Task: estimate the ML-r2SCAN meta-GGA result for the Rh2Sb–GaAs(100) interface.
Answer: interface energy E_int 0.60 J/m^2

Q: What does ML-r2SCAN meta-GGA give for the Va(O) defect in Ge2N2O (Cmc2_1, No. 36) (remark: further charges may be stable)?
A: The charge-state transition level (0/-1) referenced to the VBM is 4.21 eV.

Q: What does ML-r2SCAN+rVV10 give for a-HfO2-ZrO2-Al2O3 (42.3 mol% ZrO2 and 3.1 mol% Al2O3, balance HfO2) (remark: a learned potential made the glass)?
A: The formation energy E_f is -3.68 eV/atom.

Task: estimate the ML-r2SCAN with HSE06 band edges result for N on In's site in InAl7N8 (Cm) (remark: further charges may be stable).
Answer: charge-state transition level (+1/0) referenced to the VBM 2.28 eV